# Machine-learning estimates for known or invented materials (not calculations)

Ba1 Cd2 F6 (P-31m); ML-DFT-r2SCAN (remark: without LO-TO splitting); highest-frequency Γ mode without LO–TO splitting: 395 1/cm
Cs3 O8 P2 Y1 (P21), Mg-for-Y substitution (Mg(Y)); ML-DFT-HSE06 (remark: further charges may be stable); (−/0) thermodynamic transition level above the valence band edge: 0.98 eV
Mn1 Na1 O2 Sn1 (C2/m), at a temperature of 300 K; ML-r2SCAN+U; κ_lat without phonon-isotope scattering: 2.49 W/m·K
Al7 Cr6 Ge2 Se14 (R3); ML-r2SCAN+rVV10; estimated bandgap: 0.00 eV
TiMnBr6 (R-3); ML-r2SCAN+rVV10; bulk elastic modulus: 21.4 GPa
CaCu2O3 (Immm); ML-HSEsol; estimated bandgap: 2.89 eV
Cs2 Hg2 S1 Te2 (C2/m); ML-r2SCAN+rVV10; average electron effective mass: 0.29 m_0
LaVO4 (I41/amd), Si on V's site; ML-r2SCAN with HSE06 band edges (remark: further charges may be stable); (−/0) thermodynamic transition level above the valence band edge: 1.52 eV
Ag3 In2 Mg2 Sc3 (R-3m); ML-DFT-PBEsol; shear modulus G: 30.2 GPa
Ca7 Ga2 Hg3 N8 (P-1), at a temperature of 300 K; ML-DFT-r2SCAN; κ_lat without phonon-isotope scattering: 2.66 W/m·K
CuGa2/H-terminated diamond (100) interface; ML-r2SCAN with HSE06 band edges (remark: this method failed a lab check); n-SBH: 4.91 eV
cubic CaF2 (111)/rhombohedral Bi2Se3 (0001) interface; ML-r2SCAN+rVV10 with HSE06 band edges; VBO (CaF2 − Bi2Se3): -3.78 eV
Ba3MnPbO5 (P-43n); ML-r2SCAN+U (remark: without LO-TO splitting); highest-frequency Γ mode without LO–TO splitting: 598 1/cm
InGaAs (In fraction 0.5625)–AlP heterointerface on a (001) AlAs0.9375P0.0625 substrate; ML-HSE06+SOC (remark: this method failed a lab check); CBO (AlP − In0.5625Ga0.4375As): 0.10 eV
Co2 W1 (P6322); ML-DFT-r2SCAN; estimated bandgap: 0.00 eV
glassy HfBOxNy (Hf:B = 66:34, O:N = 85:15); ML-r2SCAN with HSE06's shift (remark: a learned potential made the glass; this method failed a lab check); estimated Tauc optical gap: 4.48 eV